Rough figures, taken from calculations and perturbed at random

ordered Hf$_{0.5}$Zr$_{0.5}$O$_{2}$ (space group Pc), Al-for-Hf substitution complexed with an O vacancy, ordered alloy by approximate HSE06 -> charge-state transition level (+/2+) referenced to the VBM 0.24 eV
monoclinic ZrO$_{2}$, Cl-for-O substitution complexed with a La-for-Zr substitution by approximate HSE06 -> E$_{bind}$ (positive means attraction) for Cl$_{O}^{0}$ + La$_{Zr}^{-}$ -> (Cl$_{O}$–La$_{Zr}$)$^{-}$ 0.33 eV
garnet Y$_{3}$Al$_{5}$O$_{12}$ (space group Ia$\bar{3}$d), interstitial Ta diffusion, 2+ charge state, unpaired electrons: 1 by approximate r²SCAN (remark: By the program's test, r2SCAN's top is a crossing of two electronic states, and not a smooth saddle) -> migration barrier for 3D percolation 1.46 eV
InGaZnO4 (space group P2/m), Al on Zn's site next to Al on Zn's site, an ordered alloy by approximate HSE06 -> E$_{bind}$ (positive means attraction) for Al$_{Zn}^{+}$ + Al$_{Zn}^{+}$ -> (Al$_{Zn}$–Al$_{Zn}$)$^{2+}$ -0.56 eV
GaN, F-for-N substitution complexed with a Fe-for-Ga substitution by approximate HSE06 -> E$_{bind}$ (positive means attraction) for Fermi level in the middle of the gap 0.82 eV
zircon-type HfSiO$_{4}$, La-for-Hf substitution complexed with a Si antisite on the Hf site by approximate HSE06 -> charge-state transition level (-/0) referenced to the VBM 0.81 eV
HfO$_{2}$ (space group Pca2$_{1}$), C-for-O substitution complexed with a N-for-O substitution by approximate HSE06 -> charge-state transition level (3-/-) referenced to the VBM 4.11 eV
AlN, Si-for-Al substitution complexed with an Y-for-Al substitution by approximate HSE06 -> charge-state transition level (0/+) under the CBM 0.75 eV
Si2N2O (space group Cmc21), C on N's site next to N on O's site by approximate HSE06 -> E$_{bind}$ (positive means attraction) for C$_{N}^{0}$ + N$_{O}^{+}$ -> (C$_{N}$–N$_{O}$)$^{+}$ 0.46 eV
Ge, N at a substitutional site complexed with F at an interstitial site by approximate HSE06 -> E$_{bind}$ (positive means attraction) for Fermi level in the middle of the gap 1.23 eV
diamond (C), interstitial C complexed with H at an interstitial site by approximate HSE06 -> E$_{bind}$ (positive means attraction) for Fermi level at the valence band maximum 2.38 eV
Si, B at a substitutional site complexed with Pt at a substitutional site by approximate HSE06 -> E$_{bind}$ (positive means attraction) for B$_{Si}^{-}$ + Pt$_{Si}^{+}$ -> (B$_{Si}$–Pt$_{Si}$)$^{0}$ 0.51 eV